# Learned estimates of DFT results for known or invented materials

When P6$_3$/mmc Hf(0001) on top of P$\bar{3}$m1 ZrSe$_2$(0001) is calculated with ML-r2SCAN+rVV10 (remark: this method failed a lab check), the interfacial work of separation is 2.00 J m⁻².
When Pnma BaCO$_3$(101) on top of I$\bar{4}$3m Li$_3$NbO$_4$(100) is calculated with ML-r2SCAN+rVV10 (remark: this method failed a lab check), the interfacial work of separation is 0.68 J m⁻².
We ran ML-r2SCAN+rVV10 on I4$_1$md NbP(103) on top of Immm Li$_2$PdO$_2$(001) (remark: this method failed a lab check) and found that its interfacial work of separation is 0.83 J m⁻².
We ran ML-r2SCAN+rVV10 on C2/c Y2MoO6(100) on P-62m TaN(11-20) (remark: this method failed a lab check) and found that its interfacial work of separation is 1.31 J m⁻².
We ran ML-r2SCAN+rVV10 on P$\bar{3}$m1 Pr$_2$O$_2$Se(0001) on top of P$\bar{3}$m1 Ag$_2$BaS$_2$(0001) (remark: this method failed a lab check) and found that its interfacial work of separation is 0.74 J m⁻².
When Pm-3m RuAl(111) on P4/nmm TmOI(001) is calculated with ML-r2SCAN+rVV10 (remark: this method failed a lab check), the interfacial work of separation is 0.60 J m⁻².
We ran ML-r2SCAN+rVV10 on P4mm PbTiO$_3$(100) on top of P6$_3$mc ZnO(10$\bar{1}$0) (remark: this method failed a lab check) and found that its interfacial work of separation is 1.76 J m⁻².
When I4$_1$/amd Sn(110) on top of P4$_2$/mnm GeO$_2$(100) is calculated with ML-r2SCAN+rVV10 (remark: this method failed a lab check), the interfacial work of separation is 0.61 J m⁻².
We ran ML-r2SCAN+rVV10 on P63/mmc Co(0001) on C2/m In2Ge2O7(010) (remark: this method failed a lab check) and found that its interfacial work of separation is 1.78 J m⁻².
We ran ML-r2SCAN+rVV10 on Fm$\bar{3}$m TiN(100) on top of Cmc2$_1$ Si$_2$N$_2$O(010) (remark: this method failed a lab check) and found that its interfacial work of separation is 1.92 J m⁻².
We ran ML-r2SCAN+rVV10 on I4/mcm TiSb$_2$(110) on top of P$\bar{3}$m1 BaMg$_2$Sb$_2$(0001) (remark: this method failed a lab check) and found that its interfacial work of separation is 0.86 J m⁻².
When F-43m BeS(110) on R-3m KLuS2(10-14) is calculated with ML-r2SCAN+rVV10 (remark: this method failed a lab check), the interfacial work of separation is 0.43 J m⁻².
We ran ML-r2SCAN+rVV10 on P6/mmm TaB$_2$(0001) on top of Cmce FeSi$_2$(010) (remark: this method failed a lab check) and found that its interfacial work of separation is 4.60 J m⁻².
When P-3m1 Ta2C(0001) on F-43m AlSb(110) is calculated with ML-r2SCAN+rVV10 (remark: this method failed a lab check), the interfacial work of separation is 2.75 J m⁻².
We ran ML-r2SCAN+rVV10 on Fm-3m Al(111) on Pm-3m SrTiO3(100) (remark: this method failed a lab check) and found that its interfacial work of separation is 1.46 J m⁻².
When P$\bar{6}$m2 LiPd(10$\bar{1}$0) on top of C2/m TiO(20$\bar{1}$) is calculated with ML-r2SCAN+rVV10 (remark: this method failed a lab check), the interfacial work of separation is 2.73 J m⁻².
We ran ML-r2SCAN+rVV10 on Pnnm Ti$_2$Se(100) on top of P4/nmm SmSF(001) (remark: this method failed a lab check) and found that its interfacial work of separation is 1.58 J m⁻².
We ran ML-r2SCAN+rVV10 on R$\bar{3}$m As(0001) on top of Pm$\bar{3}$m ThMg$_3$(111) (remark: this method failed a lab check) and found that its interfacial work of separation is 1.58 J m⁻².
We ran ML-r2SCAN+rVV10 on P6$_3$mc AlN(10$\bar{1}$0) on top of Pm$\bar{3}$m LaAlO$_3$(110) (remark: this method failed a lab check) and found that its interfacial work of separation is 2.08 J m⁻².
We ran ML-r2SCAN+rVV10 on Cmcm CrB(111) on top of P6$_3$mc ZnO(10$\bar{1}$0) (remark: this method failed a lab check) and found that its interfacial work of separation is 1.76 J m⁻².
We ran ML-r2SCAN+rVV10 on I4/mcm KInTe$_2$(211) on top of Pnma Sb$_2$S$_3$(101) (remark: this method failed a lab check) and found that its interfacial work of separation is 0.32 J m⁻².
We ran ML-r2SCAN+rVV10 on Pm-3m TaIr3(100) on F-43m AlP(110) (remark: this method failed a lab check) and found that its interfacial work of separation is 3.84 J m⁻².
When P6$_3$/mmc Ti$_3$Al(10$\bar{1}$0) on top of P6$_3$/mmc Tl(0001) is calculated with ML-r2SCAN+rVV10 (remark: this method failed a lab check), the interfacial work of separation is 2.12 J m⁻².
We ran ML-r2SCAN+rVV10 on Fm$\bar{3}$m NaBr(100) on top of P$\bar{4}$m2 AlInP$_2$(112) [zincblende (110)], coincidence cell 2 (remark: this method failed a lab check) and found that its interfacial work of separation is 0.27 J m⁻².